Crystal; Symmetry; Functional; Remark; Result
InBi₉Pd₆Pb₃Au₅; Immm; ML-r2SCAN; -; estimated band gap 0.0 eV
amorphous Si₁₅As₁₅Te₇₀; -; ML-HSE06; a learned potential made the glass; estimated gap without tail states 1.5 eV
amorphous (ZrO₂)₀.₅₁₆(BaO)₀.₃₆₆(Nb₂O₅)₀.₀₇₅(GeO₂)₀.₀₄₃; -; ML-r2SCAN+rVV10; a learned potential made the glass; formation energy -3.4 eV/atom
Sc₂O₃(110)/NiAl(110) junction; -; ML-r2SCAN+rVV10; this method failed a lab check; work of separation 1.4 J/m²